## K8Ag8Pb7SnF48 (P312)
ML-PBE0 results
formation energy per atom: -2.10 eV atom⁻¹

## Ga₁₆BeMg₇Te₁₆S₁₆ (C2)
ML-HSEsol results
formation energy per atom: -0.78 eV atom⁻¹

## Sr3GdGa3SiGeO13 (P21)
ML-r2SCAN results
formation energy per atom: -2.79 eV atom⁻¹

## Zn₁₁CuCa (C2/m)
ML-r2SCAN results
formation energy per atom: -0.15 eV atom⁻¹